We used a machine-learned model to estimate what the named method would give for every value below; these are not calculations or measurements. Some random noise has been added.

Note on a nearest-neighbor V_O–Ge_Sc pair in cubic scandium sesquioxide (Ia-3): association energy for neutral defects (energy cost of separating the pair) with estimated HSE06 is 0.74 eV.
As for the Cu(111)/N-terminated TaN(10-12) (tungsten carbide type) boundary decorated with N at a dose of 3.9e14 cm^-2 (remark: not checked against measurements), the separation energy per unit area (after relaxation, impurity kept on the side that minimizes the energy) with estimated r²SCAN comes out at 1.25 J m-2.
Note on the sodium-hydrogen pair (Na$_{i}$–H$_{i}$) in GaAs (gallium monoarsenide): E$_{b}$ (neutral defects, isolated defects minus complex) with estimated HSE06 is 0.9 eV.
When a pair made of gold in an interstitial position and carbon in an interstitial position (Au_{i}–C_{i}) in zinc-blende Si0.5Ge0.5 (an ordered alloy) is treated with estimated HSE06, the E_bind (energy released on pairing) for neutral defects is about 1.2 eV.
Using estimated r²SCAN, we find that the interface segregation energy (referenced to the dopant inside the semiconductor, negative if the best interface site attracts it) for the Pd interstitial at the buried interface of Zr3Au-covered Si(110) (remark: an idealized interface) is -2.4 eV.
Within the estimated HSE06 approximation, the E_bind (neutral defects, energy cost of separating the pair) for a W–Na defect pair (W_Al–Na_i) in zinc-blende AlAs (F-43m) takes the value 0.26 eV.
When substitutional As at the junction of GdSi2 (ThSi2 type) and Si(001) (remark: an idealized interface) is treated with estimated r²SCAN, the interfacial dopant segregation energy is about -1.48 eV.
In the estimated r²SCAN description of Mo at an interstitial site located at the Si(111)/TiNi3 (relaxed from COD 1010452) boundary (remark: an idealized interface), the interfacial dopant segregation energy is -3.5 eV.
The predicted binding energy (positive if they attract) (between neutral defects) for Zr on Si's site next to interstitial Mo in diamond cubic Si (Fd-3m), using estimated HSE06, is about 1.7 eV.
For interstitial molybdenum neighboring interstitial scandium in diamond cubic Si, the association energy (> 0 is attractive) for neutral pair from neutral constituents expected from estimated HSE06 is 0.76 eV.
This section concerns single-layer WSe2 with an adsorbed H atom sitting right next to one Bi atom in place of a host Se atom, whose pair binding energy (neutral charge states, negative if unbound) in estimated HSE06 is 1.8 eV.
The estimated HSE06 number for the pairing energy (neutral defects, positive means attraction) of a complex of a substitutional Ti impurity and interstitial Ti in diamond-cubic Ge (Fd-3m, cubic) is 1.5 eV.
The estimated r²SCAN value of the best-site segregation energy (interface minus semiconductor interior) for Mn at an interstitial site at the junction of a-La0.6Al0.4O1.5 and Ge(001) (remark: an idealized interface; a learned potential made the glass) is -2.09 eV.
In the case of the complex formed by a phosphorus substitutional on arsenic and an interstitial nickel atom (P_{As}–Ni_{i}) in cubic BAs, the pairing energy (> 0 is attractive) for neutral pair from neutral constituents from estimated HSE06 is about 0.8 eV.
As for the silver-calcium pair (Agᵢ–Ca_Be) in wurtzite beryllium monoxide (P6₃mc), the binding energy of the complex for neutral defects (positive = bound) with estimated HSE06 comes out at 1.1 eV.
Using estimated HSE06, we find that the binding energy (positive if they attract) (between neutral defects) for the complex formed by S at an interstitial site and a Cu dopant on a Ge site in zincblende SiGe (an ordered alloy) is 1.7 eV.
Going by estimated r2SCAN+rVV10, the relaxed separation work for the interface between In(101) and rhombohedral MoB2-type MoB2(10-14) containing F at a coverage of 1/3 ML (remark: this method has passed no lab check, and failed one on pairs that react) should be 1.3 J m-2.
